Rough figures, taken from calculations and perturbed at random

| Crystal | Case | Functional | E_bind for P_C⁺¹ + P_Si⁺¹ ⇌ (P_C–P_Si)⁺² (positive means attraction) [eV] |
|---|---|---|---|
| 4H-SiC | substitutional phosphorus on the carbon site paired with substitutional phosphorus on the silicon site | approximate HSE06 | -0.34 |